Ir1 O6 Ru1 Sr1 (P312); ML-DFT-r2SCAN; predicted band gap: 0.23 eV
Ba3 Li1 Nb1 O6 (R-3c); ML-DFT-r2SCAN; electronic permittivity by r2SCAN: 4.07